formula & space group & functional & hole mass [m₀] \\
\hline
CaHPO$_3$ & P2$_1$/c, monoclinic & ML-r2SCAN+U & 6.3 \\
C$_{24}$H$_{32}$N$_2$NiO$_{10}$ & P2$_1$, monoclinic & ML-r2SCAN & 13.9 \\
Ag1 Be2 F8 K3 & P-3m1 & ML-r2SCAN & 26.0 \\
CaTeSe & C2, monoclinic & ML-r2SCAN+rVV10 & 0.52 \\
Ag1 Al1 As2 K2 & Ibam & ML-r2SCAN+rVV10 & 0.56 \\
CsDy2Tl4ICl10 & Pmmm & ML-r2SCAN+rVV10 & 1.35 \\
SrBi$_2$(PO$_4$)$_2$ & Cc, monoclinic & ML-r2SCAN+U & 2.77 \\
GaAlF6 & P-31c & ML-r2SCAN & 11.3 \\
TiWO$_4$ & P1, triclinic & ML-r2SCAN+U & 3.18 \\
Y$_2$Te$_4$O$_{11}$ & C2/c, monoclinic & ML-r2SCAN & 2.33 \\
Ba$_2$Mg$_5$Mn$_3$Te$_2$Se$_8$ & P-1, triclinic & ML-r2SCAN+rVV10 & 2.29 \\
V$_3$Ti$_3$Nb$_2$O$_{16}$ & P1, triclinic & ML-r2SCAN+U & 9.0 \\
Na3Cr2H9 & P-3m1 & ML-r2SCAN & 34 \\
K$_3$Sr$_2$NpS$_6$ & Cm, monoclinic & ML-r2SCAN+rVV10 & 9.5 \\
Sc$_2$CuO$_4$ & P6$_3$, hexagonal & ML-r2SCAN & 6.2 \\
KVOBr$_4$ & C2, monoclinic & ML-r2SCAN+rVV10 & 2.01 \\